Machine-learning estimates, not calculations

We ran estimated HSE06 hybrid DFT on Mg on Zr's site next to a vacancy of Zr in monoclinic ZrO2 (P21/c) (remark: shallow levels aren't counted) and found that its transition level (2-/4-) above E$_v$ is 2.23 eV.

When the complex formed by a fluorine substitutional on oxygen and a carbon interstitial in MgO is calculated with ML-predicted HSE06 hybrid DFT (remark: shallow levels aren't counted), the triple donor level (3+/2+) above E$_v$ is 1.94 eV.